Fm-3m HfO2(110) on R-3m RbSmO2(10-14) | ML-r2SCAN+rVV10 (remark: this method failed a lab check) | ideal work of separation: 1.66 J/m^2
HfN(100) [Fm-3m]/Sr3P4(110) [Fdd2] stack | ML-r2SCAN+rVV10 (remark: this method failed a lab check) | ideal work of separation: 1.23 J/m^2